What's the ML-estimated C11 of Al2O7Ti2? It's 353 GPa.